Task: estimate the ML-r2SCAN result for the Nb4ScC4 (11-2) surface [C2/m, no. 12].
Answer: γ_surf 2.0 J m⁻²

Q: What does ML-r2SCAN give for the (21-31) surface of YZrRe3Ir [P63mc]?
A: The γ_surf is 2.7 J m⁻².

Q: What does ML-r2SCAN give for the AlV2PaB4 (0001) surface [P6_3/mmc, no. 194]?
A: The γ_surf is 2.3 J m⁻².

Task: estimate the ML-r2SCAN result for the ordered Zn0.4Cd0.6Se0.2S0.8 (100) surface [I-4m2, no. 119].
Answer: γ_surf 0.5 J m⁻²